Estimates, from a fitted model

Table. ML-estimated band gap [electron volts].
Rb1.56N0.44H0.48TeCl6 = 2.7
ZnCd3Te2I3.88F0.12 = 2.5
Cd12Ge17B8O55.68Se2.32 = 4.0
BrEuCl3 = 2.3
Ga2SiPbO6 = 4.0
AlO6Sm3 = 5.6
calcium lithium iron chloride (CaLiFeCl6) = 2.7
calcium gadolinium tantalum oxide (Ca2GdTaO6) = 4.8
GeBi3Te7As = 0.26
BeH2S2 = 5.0
terbium iron cobalt oxide (TbFe0.99Co0.01O3) = 2.0
Cs2BaV0.1Nb1.9Se11 = 1.4
Cs0.6I3Rb0.4Sn = 1.4
indium gallium arsenide (In0.95Ga0.05As) = 0.45
Dy2Zn4Si2W2O15 = 3.5
ErH6C3O9 = 4.5
sodium yttrium nitride (Na3Y3N4) = 2.2
yttrium aluminum nitride (Y0.2Al0.8N) = 4.5
CsMn3AsS5 = 2.1
K4Mg(SiSe3)2 = 3.0
cesium titanium copper selenide (CsTiCuSe3) = 0.56
BaYSbIF9 = 3.7
Sr2Si3Ag = 0.36
H6PdBr6O20 = 2.3
lead cobalt iodide (Pb0.2Co0.8I2) = 2.8
LiNb3(SbO3)4 = 2.9
Ag3SBr0.3I0.7 = 1.0
chromium indium fluoride (Cr2InF15) = 3.0
Mn3Nb2Mo3I6O11 = 1.6
cesium erbium silver chloride (Cs2ErAgCl6) (Fm-3m, cubic) = 5.2
strontium calcium oxide (Sr0.9Ca0.1O1.968) = 4.4
thallium indium tin selenide (Tl0.9In0.8Sn0.1Se2) = 1.7